Estimates, from a fitted model

Columns: ML-estimated band-gap energy [eV]; ML-estimated static relative permittivity
Rb0.09K0.91AsSe2: 1.83 11.7
KSiNO: 5.53 7.9
K4In2Ge8O21: 4.31 8.2
Tl6Ni(TeO5)2: 2.41 20.5
NaSmSiS4: 3.39 11.6
tetragonal CuGaSiTe4 (I-4, No. 82): 1.24 12.4
MoBa6O8: 1.61 21.5
Ca2.99Ba0.01SiCl2O4: 6.50 8.2
tetragonal Nd0.5Ho0.5PO4 (I41/amd, No. 141): 7.86 9.1
Zn2W3O8: 1.81 13.1
Li0.02Tl0.98Ge3H9: 3.72 8.9
Tl4Cr4WO17: 2.09 19.2
GaAgGe3S8: 2.80 8.8
orthorhombic Na2CuO2 (Immm, No. 71): 1.73 9.0
Si0.9Cr0.1O2: 4.80 5.0
Bi0.04In1.96S3: 2.16 21.8